# Properties predicted by machine learning

1. rhombohedral ZnTiO₃ (0001)/tetragonal Ga₂AsP (100) [zincblende (110)]: ML-r²SCAN+rVV10 smallest cross-interface atomic separation 2.0 angstrom
2. loellingite FeAs₂ (010)/spinel ZnAl₂S₄ (110): ML-r²SCAN+rVV10 smallest cross-interface atomic separation 2.3 angstrom
3. hexagonal WN (101̄0)/stannite Cu₂CdSnTe₄ (001): ML-r²SCAN+rVV10 smallest cross-interface atomic separation 2.1 angstrom
4. R-3c NaNO3(0001) on Cm AlGa3N4(010) [wurtzite (11-20)]: ML-r²SCAN+rVV10 smallest cross-interface atomic separation 2.0 angstrom
5. hexagonal Co (0001)/cubic La₂Hf₂O₇ (110), lattice match 2: ML-r²SCAN+rVV10 smallest cross-interface atomic separation 2.0 angstrom
6. tetragonal Nb₅Si₃ (100)/cubic ScAs (100): ML-r²SCAN+rVV10 smallest cross-interface atomic separation 2.5 angstrom
7. orthorhombic Ta₅B₆ (010)/tetragonal ZrSiS (001): ML-r²SCAN+rVV10 smallest cross-interface atomic separation 2.2 angstrom
8. trigonal Si₃N₄ (101̄0)/orthorhombic Ca₂SnO₄ (101): ML-r²SCAN+rVV10 smallest cross-interface atomic separation 1.6 angstrom
9. tetragonal Ba₂OTe (001)/hexagonal MoTe₂ (0001), lattice match 2: ML-r²SCAN+rVV10 smallest cross-interface atomic separation 3.8 angstrom
10. R-3m LiCoO2(10-14) on P63mc CdS(10-10): ML-r²SCAN+rVV10 smallest cross-interface atomic separation 2.3 angstrom
11. R3m MoS2(0001) on Fm-3m GeTe(111): ML-r²SCAN+rVV10 smallest cross-interface atomic separation 3.1 angstrom
12. hexagonal NbN (101̄0)/PbFCl-type LaSF (001): ML-r²SCAN+rVV10 smallest cross-interface atomic separation 2.6 angstrom